| crystal | symmetry | theory | remark | estimated band gap [eV] |
|---|---|---|---|---|
| Ba2TaZn7O10 | Cmmm | ML-HSE06 | - | 0.00 |
| GdSc2H3I3Cl3 | P-1 | ML-HSE06 | - | 3.09 |
| TiAlTl4Cl10 | Cm | ML-HSE06 | - | 2.55 |
| GaTiSbO6 | Imm2 | ML-HSE06 | - | 3.58 |
| SrInRhF5 | Imma | ML-HSE06 | - | 0.90 |
| BaFeIO6 | R-3 | ML-HSE06 | - | 3.53 |
| ScIn3C3 | P63/mmc | ML-HSE06 | - | 0.49 |
| Nd8Bi15VO48 | P312 | ML-HSE06 | 4f levels left out | 1.02 |